| formula | symmetry | theory | phonon free energy at 298 K [meV/atom] |
|---|---|---|---|
| orthorhombic Nb12Yb12B3Cl44 | No. 26 | ML-r2SCAN | -19 |
| cubic ZnAuTl | No. 216 | ML-r2SCAN | -84 |
| orthorhombic Ba5P2S2 | No. 69 | ML-r2SCAN+rVV10 | -51 |
| rhombohedral SnV4S8 | No. 166 | ML-r2SCAN | 1 |
| orthorhombic NbAl3Sr3Ge2O14 | No. 38 | ML-r2SCAN | 47 |
| monoclinic Mo2AgErO8 | No. 12 | ML-r2SCAN | 32 |
| tetragonal Bi6Gd4Pr3Br3O18 | No. 123 | ML-r2SCAN | 3 |
| trigonal WNbAgO6 | No. 149 | ML-r2SCAN | 28 |
| cubic Rb2SCl6 | No. 225 | ML-r2SCAN+rVV10 | -39 |
| orthorhombic Tb2AsPO8 | No. 57 | ML-r2SCAN | 55 |
| trigonal Pt6IrPdLa | No. 163 | ML-r2SCAN | -51 |
| hexagonal Nb6ZrGe6 | No. 191 | ML-r2SCAN | -12 |
| cubic Pd6La2Sb | No. 225 | ML-r2SCAN | -63 |
| tetragonal Cr9Pm9Se22 | No. 122 | ML-r2SCAN | -36 |
| HfCu2HgGeTe9 | I-42m | ML-r2SCAN+rVV10 | -61 |
| monoclinic AuPd2AgCa6 | No. 14 | ML-r2SCAN | -52 |